Surrogate-model predictions

hexagonal Mg (0001) with a cubic ScPt (110) overlayer / ML-r2SCAN+rVV10 / work of separation 1.86 J m-2
tetragonal Zr2Si (211) with a hcp Er (10-10) overlayer / ML-r2SCAN+rVV10 / work of separation 2.74 J m-2
rhombohedral IrF3 (0001) with a rhombohedral Al2O3 (0001) overlayer / ML-r2SCAN+rVV10 / work of separation 2.8 J m-2
hexagonal ZrNi3 (10-10) with a cubic LaB6 (111) overlayer / ML-r2SCAN+rVV10 / work of separation 3.06 J m-2
orthorhombic ZnSiN2 (100) with a tetragonal LuVO4 (110) overlayer / ML-r2SCAN+rVV10 / work of separation 1.24 J m-2
hexagonal Nb4AlC3 (0001) with a L12 HfIr3 (100) overlayer / ML-r2SCAN+rVV10 / work of separation 6.48 J m-2
I4/mcm Ta2Ni(110) on P63/mmc Mg(10-10) / ML-r2SCAN+rVV10 / work of separation 2.94 J m-2
P63/mmc Sc2O2S(0001) on P63/mmc YSF(0001) / ML-r2SCAN+rVV10 / work of separation 0.82 J m-2
trigonal La2O3 (0001) with a cubic V3Si (100) overlayer / ML-r2SCAN+rVV10 (remark: this method failed a lab check: work of separation) / work of separation 1.94 J m-2
P-31c Ti6O(10-10) on Pa-3 PdSb2(111) / ML-r2SCAN+rVV10 / work of separation 3.89 J m-2
orthorhombic Rb2PtS2 (001) with a cubic ScNiBi (110) overlayer / ML-r2SCAN+rVV10 / work of separation 0.36 J m-2
Cmcm TaB(001) on R-3c GaF3(0001) / ML-r2SCAN+rVV10 (remark: this method failed a lab check: work of separation) / work of separation 2.94 J m-2